Approximate values: calculated results with some random noise added.

Here the vacancy formation energy (Evf) for diffusion of the Au_Pt-Va_Pt complex in cubic platinum (Pt) (Fm3̄m, no. 225, fcc) is given by approximate r2SCAN as about 1.07 eV.
The predicted energy to transfer the dopant from the In₀.₂₅Ga₀.₇₅N interior to the interface for Sn in place of Ga or In at the interface of In0.25Ga0.75N on GaN(0001) (0.95×10¹⁴ per cm²), using approximate r2SCAN, is -0.1 eV.
Within approximate r2SCAN, the metastable (2-/1-) double acceptor level above the valence band for silicon-site boron complexed with nitrogen-site oxygen (B_Si–O_N) in β-trisilicon tetranitride (P6₃/m, no. 176) comes to about 3.76 eV.
Turning to Pbcn MgTe2O5(010) on I4/mmm Ba2PbO4(112), the approximate r2SCAN+rVV10 with HSE06 band edges valence band discontinuity ΔEv (positive if higher in MgTe₂O₅) amounts to about 0.80 eV.
For titanium diffusing interstitially in cubic zinc monosulfide (ZnS) (F4̄3m, no. 216, zinc-blende, +1 charge state, unpaired electrons: 3) (remark: If the spin changes on the way, to 1 unpaired electrons, the barrier in r2SCAN could be as low as 1.22 eV; If the spin changes on the way, to 1 unpaired electrons, the barrier in HSE06 could be as low as 1.34 eV), the approximate HSE06 three-dimensional migration energy is 1.68 eV.
The approximate r2SCAN prediction for the solute segregation energy ΔE_seg referenced to a bulk-like site in Si of the GaP/Si(001) heterojunction with S replacing an interfacial Si atom (sheet concentration of 1.69×10¹⁴ atoms/cm²) is -0.23 eV.
The approximate HSE06 with spin–orbit coupling value of the valence band discontinuity ΔEv (positive if higher in In₀.₅Ga₀.₅As₀.₀₆₂₅P₀.₉₃₇₅) for the In₀.₅Ga₀.₅As₀.₀₆₂₅P₀.₉₃₇₅/Zn₀.₆₈₇₅Cd₀.₃₁₂₅S₀.₆₂₅Se₀.₃₇₅ interface (substrate: Ge(110)) is about 1.00 eV.
The (3-/2-) triple acceptor level above the valence band obtained with approximate HSE06 for a vacant cadmium site complexed with a vacant cadmium site (Va_Cd–Va_Cd) in cubic cadmium(II) telluride (remark: v_Cd–v_Cd can rearrange into a lower defect) is about 1.25 eV.
The short answer is that the approximate HSE06 (2-/1-) double acceptor level below the conduction band for gallium-site cadmium complexed with gallium-site cadmium (Cd_Ga–Cd_Ga) in cubic gallium monophosphide is about 1.3 eV.
Here the Schottky barrier to the valence band for a WC contact on Si(001) (remark: this method failed its lab check) is given by approximate r2SCAN with HSE06 band edges as about 0.4 eV.
The approximate r2SCAN functional places the lowest total energy found for defects 3.74 Å apart minus that of the nearest pair in the +2 charge state for gallium-site boron complexed with nitrogen-site fluorine (B_Ga–F_N) in wurtzite gallium mononitride (P6₃mc, no. 186) at about 1.1 eV.
What does approximate r2SCAN give for the lowest total energy found for defects 2.99 Å apart minus that of the nearest pair in the +2 charge state of boron-site carbon complexed with nitrogen-site oxygen (C_B–O_N) in cubic boron nitride (BN) (F4̄3m, no. 216)? about -0.98 eV.
Approximate HSE06 energy to transfer the dopant from the In₀.₅Ga₀.₅As interior to the interface for the In₀.₅Al₀.₅As/In₀.₅Ga₀.₅As(001) heterojunction with an interfacial P_As defect (sheet concentration of 1.44×10¹⁴ atoms/cm²): -0.11 eV.
The approximate r2SCAN+rVV10 result for the W_sep of a Sb(0001)/LiF(001) (rock salt structure) stack (remark: this method failed a lab check: a work of adhesion's change between two substrates) is about 0.3 J/m2.
